These calculated values have been blurred a little, so none is exact

approximate HSE06 gives the B_{Mg}–F_{O} pair in MgO (magnesium monoxide) (Fm-3m) (remark: B_Mg–F_O can rearrange into a lower defect) a binding energy (positive if they attract) (B_Mg(0) + F_O(+1) → B_Mg–F_O(+1)) of 1.18 eV.

approximate HSE06 predicts that Cu on Ga's site next to Si on Ga's site in zinc-blende GaAs (F-43m) has a binding energy (positive if they attract) (Cu_Ga(-1) + Si_Ga(+1) → Cu_Ga–Si_Ga(0)) of 0.71 eV.

approximate HSE06 predicts that the C_{O}–Y_{Hf} pair in ferroelectric orthorhombic hafnium dioxide has a binding energy (positive if they attract) (between neutral defects) of 3.35 eV.

approximate HSE06 gives the C_{O}–Si_{Al} pair in alpha-aluminium oxide (R-3c) a binding energy (positive if they attract) (C_O(-2) + Si_Al(-1) → C_O–Si_Al(-3)) of 1.19 eV.

approximate HSE06 predicts that the N_{B}–Si_{B} pair in h-boron nitride (P63/mmc) has a binding energy (positive if they attract) (N_B(0) + Si_B(+1) → N_B–Si_B(+1)) of 0.84 eV.

approximate HSE06 predicts that the O_{C}–N_{i} pair in 4H-carborundum (remark: O_C–N_i(+1) can rearrange into a lower defect; O_C–N_i can rearrange into a lower defect; N_i can rearrange into a lower defect) has a binding energy (positive if they attract) (Fermi level at the valence band's top) of -0.34 eV.

approximate HSE06 predicts that the In_{Si}–Zn_{Si} pair in c-elemental silicon has a binding energy (positive if they attract) (between neutral defects) of 0.99 eV.

approximate HSE06 gives Sn on Ga's site next to Zn on Ga's site in InGaZnO4 (P2/m) (an ordered alloy) a binding energy (positive if they attract) (between neutral defects) of 2.91 eV.

approximate HSE06 gives the V_{La}–V_{O} pair in hexagonal lanthanum(III) oxide (P-3m1) a binding energy (positive if they attract) (v_La(-3) + v_O(+2) → v_La–v_O(-1)) of 0.9 eV.

approximate HSE06 predicts that the F_{i}–F_{i} pair in diamond-cubic germanium has a binding energy (positive if they attract) (F_i(-1) + F_i(+1) → F_i–F_i(0)) of 1.44 eV.

approximate HSE06 gives the C_{S}–Cl_{S} pair in molybdenite (molybdenum(IV) sulfide) (P63/mmc) a binding energy (positive if they attract) (C_S(-1) + Cl_S(0) → C_S–Cl_S(-1)) of 0.98 eV.

approximate HSE06 gives B on Al's site next to Mg on Al's site in wurtzite AlN (P63mc) a binding energy (positive if they attract) (B_Al(0) + Mg_Al(0) → B_Al–Mg_Al(0)) of 0.54 eV.